Machine-learning estimates, not calculations

ML-estimated r2SCAN+rVV10 gives Ag(111) on MgGa2O4(001) (spinel structure) (remark: this method failed a lab check: a work of adhesion's change between two substrates) a separation work of 0.64 J m-2.